Surrogate-model predictions

| Crystal | Theory | Work of separation [J/m²] |
|---|---|---|
| orthorhombic Cu3Sn(021) grown on tetragonal VNi3(101) | surrogate r²SCAN+rVV10 | 3.8 |
| Im-3m Na(111) on P63/mmc Cd(10-11) | surrogate r²SCAN+rVV10 | 1 |